A fitted model's guesses for real and hypothetical materials

Calculations on C9H6Br2OSe2 (space group P-1, No. 2) with ML-r2SCAN+rVV10 yield an electron effective mass m* of 3.1 m_e.
Calculations on the interface between V (110) and zircon-structured ScPO4 (100) with ML-r2SCAN+rVV10 (remark: this method failed a lab check) yield an interface separation energy of 1.43 J/m2.
Calculations on TiRe on AlGaAs2(001) with ML-DFT (r2SCAN) yield an interface energy E_int of 0.52 J/m2.
Calculations on a Lu3Zn/amorphous Al2O3 gate stack with ML-DFT (r2SCAN) (remark: a learned potential made the glass) yield a work of adhesion Wad for rigid separation of 3.99 J/m2.
Calculations on amorphous Ge28Si18Te25Se29 with ML-r2SCAN with HSE06's shift (remark: a learned potential made the glass; this method failed a lab check) yield a predicted optical gap E_opt from Tauc extrapolation of 0.98 eV.
With ML-DFT (PBEsol), we obtain for Y4IrZn3(001) (space group P4/mmm, No. 123) a work function of 3.78 eV.
With ML-hybrid DFT (HSE06), we obtain for Ti3Cr2PbO11 (space group P1) a predicted band gap of 2.81 eV.
Calculations on rubidium tantalate (space group R3m, No. 160) with ML-DFT (r2SCAN) (remark: without LO-TO splitting) yield a highest optical phonon frequency at Γ of 663 1/cm.
Calculations on Sr2YSnN3 (space group P63mc) with ML-DFT (r2SCAN) yield an E_form of -0.99 eV/atom.
Calculations on amorphous Si51La23Hf17Ti9 oxide with ML-r2SCAN+rVV10 (remark: a learned potential made the glass) yield a gravimetric density of 4.63 g/cm3.
Calculations on NaBaB5O9 (space group P21/c, No. 14) with ML-HSE06, on the structure from r2SCAN yield a HSE06 electronic dielectric constant of 2.51.
Calculations on SrCa2Mg2NiN4 (space group R3m) with ML-DFT (r2SCAN) (remark: without LO-TO splitting) yield a highest optical phonon frequency at Γ of 676 1/cm.